Compound  Space group  System  Functional  Result
LuNi$_{4}$Ag  F$\bar{4}$3m, No. 216  (110) face  ML-RPBE  adsorption energy of atomic chlorine at the GGA-RPBE level -2.0 eV
ordered ZnTe$_{0.75}$Se$_{0.25}$  P$\bar{4}$m2, No. 115  (114) face  ML-RPBE  adsorption energy of atomic carbon at the GGA-RPBE level 4.8 eV
MnVCrC2  R3m  (0001) surface  ML-RPBE  adsorption energy of atomic nitrogen at the GGA-RPBE level -0.7 eV
Y2Cu2Ni2O  C2/m  (311) surface  ML-RPBE  adsorption energy of atomic hydrogen at the GGA-RPBE level -0.6 eV
La$_{4}$Ni$_{2}$Au  Cc, No. 9  (010) face  ML-r2SCAN meta-GGA  carbon adsorption energy calculated with the r²SCAN functional 1.7 eV
Ta$_{3}$RuAu$_{2}$  R3m, No. 160  (10$\bar{1}$7) face  ML-RPBE  adsorption energy of atomic nitrogen at the GGA-RPBE level -1.9 eV
Sc$_{4}$AlC$_{2}$S  P$\bar{6}$m2, No. 187  (10$\bar{1}$0) face  an ML model of the study of adsorption in HSE06 (starting from r²SCAN+rVV10's structures)  E$_{ad}$ of S using HSE06 -2.9 eV
Fe8Ru  I4/mmm  (110) surface  an ML model of the study of adsorption in HSE06+D4 (starting from r²SCAN's structures)  CO adsorption energy (HSE06+D4) -2.2 eV